Neural-network predictions for known or invented materials (not first-principles results):

With ML-HSE, we obtain for ScZn3P3 (0001) [P6_3/mmc] (from the bulk band edges) an ionization energy of 4.4 eV.
Calculations on BaYPdSe3 [Pnma] with ML-r²SCAN yield a phonon-limited resistivity at 300 K of 141 μΩ cm.
Calculations on AlAs0.4375Sb0.5625/MgSe on GaSb(110) with ML-HSE06 with spin–orbit coupling (remark: this method failed a lab check) yield a hole barrier from the first layer into the second of 2.1 eV.
Calculations on an amorphous SiO2/HfO2 gate stack with 75% Mg–25% P oxide dipole layer with ML-r²SCAN (remark: a learned potential made the glass; this method failed a lab check; the HfO2 is largely crystalline) yield a threshold shift of -0.31 V.
Calculations on MgAl2SiO6 [C2/m] with ML-r²SCAN yield a hole mass of 2.9 m_e.
With ML-r²SCAN, we obtain for Cr5Ir3 [I4/mcm] (remark: without LO-TO splitting) a highest zone-center phonon of 293 cm⁻¹.
With ML-r²SCAN, we obtain for Tb2CaPt2 [P4/mbm] a bulk modulus of 81 GPa.
With ML-HSE, we obtain for CaBr2·2H2O (010) [Pbcn] (from the bulk band edges) an ionization energy of 7.7 eV.
With ML-r²SCAN+rVV10, we obtain for MgBeS2 (100) [Pnma] a surface energy of 0.6 J/m².
With ML-r²SCAN, we obtain for Y3Zn4B4C3 [I4/mmm] a plasma frequency of 3.8 eV.
With an ML model of a dielectric-dependent hybrid with spin–orbit coupling, we obtain for LaGaO3/Ba0.5Sr0.5Zr0.25Ti0.75O3 on Ba0.5Ca0.5TiO3(001) (remark: this method failed a lab check) a hole barrier from the first layer into the second of -0.1 eV.
Calculations on silicon magnesium boron oxynitride glass (Mg/(Si+Mg+B) = 0.14, B/(Si+Mg+B) = 0.05, N/(N+O) = 0.41) with ML-r²SCAN (remark: a learned potential made the glass) yield a static dielectric constant of 6.6.